Learned estimates of DFT results for materials that may not exist (not simulated directly)

Calculations on dilute-limit Ru incorporation in Co (I-43m) with ML-DFT-r2SCAN yield a heat of solution from its element of 0.53 eV.
With ML-RPBE, we obtain for the Ta8Rh(10-10) surface (R-3) an adsorption energy of S by RPBE of -3.22 eV.
Calculations on a neutral In vacancy (V_In) in Ca2Ti3In3N4 (C2/m) (In-rich limit) with ML-DFT-r2SCAN yield a formation energy of 0.94 eV.
With ML-r2SCAN with hybrid band edges, after melting in r2SCAN, we obtain for Al0.6P0.4O1.16N0.5/germanium (remark: this method failed a lab check) an electron barrier of 3.41 eV.
With ML-r2SCAN with HSE06 band edges, we obtain for a substitutional vanadium impurity at the Ge site in Ag2GeS3 (Cmc21) (remark: further charges may be stable) a transition level above valence band (0/-1) of 1.25 eV.
With ML-r2SCAN+U, we obtain for the Ba2Ru2CoF12(1-10) surface (P-1) (from the bulk band edges) an ionization potential of 5.54 eV.
Calculations on the Y2Rh2Se4B(001) surface (P4/mmm) with ML-DFT-r2SCAN yield a surface energy of 0.30 J/m².
Calculations on HfMn2Cu2Ir3 (R-3m) with ML-DFT-r2SCAN yield a plasma frequency of 3.14 eV.
With ML-DFT-r2SCAN, we obtain for a neutral Y vacancy in Y6Pt5 (Immm) (Y-rich) a formation energy of 2.21 eV.
With ML-DFT-r2SCAN, we obtain for dilute-limit Zn incorporation in Mo a heat of solution from its element of 0.47 eV.
With ML-DFT-r2SCAN, we obtain for dilute-limit Si incorporation in W a heat of solution from its element of 0.53 eV.
With ML-DFT-r2SCAN, we obtain for the (021) surface of MgRhGe2 (Cmcm) a surface energy of 1.00 J/m².